Rough figures, taken from calculations and perturbed at random

approximate HSE06 gives B on Si's site next to interstitial Na in diamond cubic Si a complex binding energy, B_Si(-1) + Na_i(+1) → B_Si–Na_i(0) of 0.28 eV. approximate HSE06 gives substitutional Hf on the Ga site immediately neighbouring the Ca-on-Ga substitution in β-Ga2O3 a binding energy (positive if they attract) (Fermi level at the conduction band's bottom) of 0.43 eV. approximate HSE06 predicts that W on the Hf sublattice directly beside the H_i defect in HfZrO4 [Pc] (an ordered alloy) (remark: some electrons of W_Hf–H_i(-5) may be the host's own; W_Hf–H_i(-5) may not be converged; the host may rearrange around W_Hf–H_i(-5); some electrons of W_Hf(-4) may be the host's own) has an energy released by the reaction W_Hf(-4) + H_i(-1) → W_Hf–H_i(-5) of 0.4 eV. approximate HSE06 gives a nearest-neighbor pair of substitutional Y on the Hf sublattice and Mg substituting for Hf in monoclinic HfO2 (remark: the host may rearrange around Mg_Hf–Y_Hf(+1)) a +1/0 thermodynamic level (from VBM) of 0.72 eV.